| Crystal | Functional | Remark | Work of separation [J/m²] |
|---|---|---|---|
| Fd-3m LaPt2(110) on Pnma Sb2Se3(100) | ML-r²SCAN+rVV10 | this method failed a lab check | 1.91 |